Estimates from a network trained on simulations (not first-principles results):

We ran ML-r²SCAN+rVV10 and r²SCAN on BiSb3S6 [P21/m, monoclinic] and found that its electron polaron mass is 0.5 m_e.
We ran ML-r²SCAN+rVV10 on SrSnGeO3 [P-1] (at 300 K) and found that its frequency below which heat is carried (50%) is 38 cm-1.
When W7As8Se14 [P3] is calculated with ML-r²SCAN+D4, the net magnetic moment is 0.00 μB/atom.
When WHfCuS4 [Imma, orthorhombic] is calculated with ML-DFT (r2SCAN), the highest plasma frequency is 2.5 eV.
When MoLaS3 [P-31m, trigonal] is calculated with ML-DFT (r2SCAN), the density is 5.0 g/cm³.
We ran ML-DFT (r2SCAN) on Ag2Pd7Ti [I4/mmm, tetragonal] and found that its lowest plasma frequency is 2.8 eV.
When Ga2Cr6V7Nb [P-1, triclinic] is calculated with ML-DFT (r2SCAN), the mean sound speed is 3.5 km/s.
When Rb5KGe2F14 [P21, monoclinic] is calculated with ML-DFT (r2SCAN), the hole density of states mass is 24 m_e.
When NaV2SbO8 [C2/m] is calculated with ML-DFT (r2SCAN), the electron density of states mass is 4 m_e.
When amorphous Al55Fe45 oxynitride with 39% N is calculated with ML-r²SCAN+rVV10 (remark: a learned potential made the glass), the mean bond length is 1.95 Å.
We ran ML-DFT (r2SCAN) on Sn2Ir2Y [P4/nmm, tetragonal] and found that its reflectance (650 nm) is 52 %.
We ran ML-DFT (r2SCAN) on PtU4 [I4/mmm, tetragonal] and found that its unscreened plasma energy of free electrons is 3.0 eV.
When V2CrKO5S2 [P212121, orthorhombic] is calculated with ML-r²SCAN shifted to the HSE06 gap, the onset of direct absorption at 10 per μm is 2.6 eV.
We ran ML-r²SCAN+U on Ir2Mn2BaCa3O12 [P4mm, tetragonal] and found that its magnetisation is 0.16 T.
We ran ML-r²SCAN+rVV10 on yttrium(III) iodide(10-17) [R-3, rhombohedral] and found that its predicted gap at face is 3.0 eV.
We ran ML-r²SCAN+rVV10 on MgGe2Te2 [P-3m1, trigonal] and found that its universal anisotropy index is 1.1.
We ran ML-r²SCAN with HSE06 band edges on the interface between Pd and Si(111), with Zr segregation (remark: this method failed a lab check) and found that its hole barrier is 0.6 eV.
When FeMn2Se [F-43m, cubic] is calculated with ML-DFT (r2SCAN), the largest spin moment within a sphere is 3.6 μB.
We ran ML-DFT (r2SCAN) on Ta4TiC5 [R-3m, rhombohedral] and found that its cohesive energy is 8.0 eV/atom.
When Mg10BeGe2As6P4 [P-1] (at 300 K) is calculated with ML-DFT (r2SCAN), the four phonon percent of heat carrying phonons scattering is 10.
When Sr4N2F [R-3m, rhombohedral] is calculated with ML-r²SCAN+rVV10, the elastic constant (C33) is 64 GPa.
When P2As2OSe2S3 [P-1, triclinic] is calculated with ML-r²SCAN+D4, the predicted least direct gap is 1.8 eV.
When CdF2 [Pbcn] is calculated with ML-DFT (r2SCAN), the vibrational free energy (200 K) is 22 meV/atom.
We ran ML-DFT (r2SCAN) on Rh2NiMo [P4/mmm, tetragonal] and found that its spin polarisation of current is -1 %.
We ran ML-DFT (r2SCAN) on Cd3Ag2Ca [P6/mmm, hexagonal] and found that its wavelength (dip in reflectance) is 457 nm.
When MnSnI4 [P2/m] is calculated with ML-r²SCAN+U+rVV10, the distance to the next conduction band of its spin is 0.2 eV.
When a selenium vacancy in Sb2In4Se9 [P-3c1, trigonal] (under the most favorable growth conditions for the defect) is calculated with ML-r²SCAN with HSE06 band edges (remark: further charges may be stable), the formation energy with Fermi level at valence band top (charge +2) is -0.1 eV.
When Na7Ag2Rb2Cs [I4/mmm, tetragonal] is calculated with ML-r²SCAN+rVV10, the rms Fermi velocity is 5.7 ×10⁵ m/s.
When Ir2RuZn [Imma] is calculated with ML-DFT (r2SCAN), the unscreened plasma energy of free electrons is 6.6 eV.
We ran ML-r²SCAN shifted to the HSE06 gap on Hf2S9P2 [Cmce, orthorhombic] and found that its onset of direct absorption at 10 per μm is 3.5 eV.
We ran ML-r²SCAN+rVV10 on Ac4SiS8 [F-43m, cubic] and found that its isochoric specific heat at 298 K is 0.26 J/(g K).
We ran ML-DFT (r2SCAN) on strontium magnesium tetrafluoride [P21/c, monoclinic] (300 K) and found that its lattice thermal diffusivity is 0.7 mm²/s.